Estimates from a network trained on simulations for possibly hypothetical materials (not simulated directly):

Q: What does ML-r2SCAN meta-GGA give for CaY2Sn7 (No. 65)?
A: The bulk modulus is 55 GPa.

Q: What does ML-r2SCAN meta-GGA give for Hf8Rh2Ag (No. 109)?
A: The bulk modulus is 133 GPa.

Q: What does ML-r²SCAN+rVV10 give for KNaSn2H2 (P-1)?
A: The bulk modulus is 17.0 GPa.

Task: estimate the ML-r2SCAN meta-GGA result for Ti4V2Zn3Cr9Co6 (No. 65).
Answer: bulk modulus 139 GPa

Q: What does ML-r2SCAN meta-GGA give for NbV4BiO10 (No. 62)?
A: The bulk modulus is 159 GPa.

Q: What does ML-r²SCAN+D4 give for Ti9NiP3 (No. 189)?
A: The bulk modulus is 158 GPa.

Task: estimate the ML-r2SCAN meta-GGA result for YLuZr2Sb2O12 (No. 4).
Answer: bulk modulus 173 GPa

Q: What does ML-r2SCAN meta-GGA give for NaAsF6 (Pm)?
A: The bulk modulus is 16.2 GPa.